Estimates for ideal, clean interfaces

* film of fcc Al (110) on cubic K2PdCl6 (110): ML-predicted r2SCAN+rVV10 (remark: this method failed a lab check: work of separation) work of separation 1.4 J/m²
* film of bcc Cr (110) on monoclinic Co2Al9 (001): ML-predicted r2SCAN+rVV10 work of separation 3.66 J/m²